Every entry in this file is a machine-learned estimate of what the listed functional would return, not a calculated or measured result. Some random noise has been added.

In this work, the work of separation after relaxation for the Pt(111)/baddeleyite-type HfO2(001) stack with S impurities at 9.5e14 cm⁻² between the layers (remark: this method failed a lab check: a work of adhesion's change between two substrates) at the ML-r2SCAN+rVV10 level is 0.5 J/m2.
Note that the ML-HSE06 interstitial trapping energy (energy before capture minus energy after, neutral charge states throughout) for a single Cr interstitial held at a vacancy whose nearest neighbours include one N in silicon is 3.0 eV.
System: the Cu(111)-on-ZrO2-ended BaZrO3(001) (cubic perovskite structure) interface carrying a sheet density of 9.5e14 P atoms per cm² (remark: not checked against measurements); functional: ML-r2SCAN; relaxed work of separation (impurity left on the energetically preferred surface): 0.42 J/m2.
With exchange and correlation described by ML-HSE06, the neutral binding energy (referenced to the two isolated neutral defects, positive if pairing is favoured) for one Cl atom in place of a host Si atom as a nearest neighbour of Al at an interstitial site in Si is 3.1 eV.
With exchange and correlation described by ML-HSE06, the neutral binding energy (referenced to the two isolated neutral defects, positive if pairing is favoured) for a pair of adjacent defects in SiGe, ordered as zinc blende (the real alloy is random) comprising Zr at a site normally held by Si and Pt at an interstitial site is 1.6 eV.
Applied to the 1NN complex of a single Nb interstitial with a single Nb atom replacing Ge in SiGe, ML-HSE06 gives the neutral complex binding energy as 1.7 eV.
Q: What is the ML-HSE06 association energy (energy released on pairing, with all species neutral) for Pt at an interstitial site as a nearest neighbour of the Si vacancy in α-quartz SiO2? A: about 8.6 eV.
Question: For a single Na interstitial and a single B atom replacing Si side by side in 3C-SiC, what is the defect-pair binding energy (all species neutral, positive for attraction) in ML-HSE06? Answer: 2.99 eV.
As for Si (Fd-3m) with Fe occupying one Si site sitting right next to an extra vanadium atom between lattice sites, the binding energy (separated minus paired, all defects neutral) with ML-HSE06 comes out at about 2.3 eV.
ML-r2SCAN predicts the segregation energy (negative when the best interface site is more stable than a site inside the semiconductor) for an extra Hf atom between lattice sites at the boundary between Si(001) and a film of NbAl3 (D022) (remark: an idealized interface) to be -2.12 eV.
We consider PtGe2 on Ge(001) with one vanadium atom in an interstitial position at the interface (remark: an idealized interface), for which the ML-r2SCAN segregation energy per dopant atom is -2.94 eV.
The entry for a cluster of one Si and three N substituted next to a vacancy in germanium records the ML-HSE06 total binding energy (energy released on assembling the neutral cluster from isolated neutral defects) as about 5.02 eV.
Density functional theory with ML-HSE06 puts the binding energy (neutral pair relative to its separate neutral parts, positive if bound) for an empty Ge lattice site next to the S-on-Si substitution in SiGe (F-43m) at about 2.7 eV.
Within the ML-HSE06 approximation, the pair stabilization energy (energy saved by combining two neutral defects into a neutral complex) for a complex of the Mo_i defect and one Al atom in an interstitial position at nearest-neighbour separation in cubic BN takes the value 3.03 eV.
The ML-HSE06 value of the neutral-state binding energy for C on the La sublattice and substitutional W on the Al site side by side in rhombohedral LaAlO3 is 2.24 eV.
In this work, the energy of segregation (dopant at the optimal interface site minus dopant in the semiconductor) for an extra Nb atom between lattice sites at the plane of contact between Sc5Si3 and Si(111) (remark: an idealized interface) at the ML-r2SCAN level is about -2.18 eV.
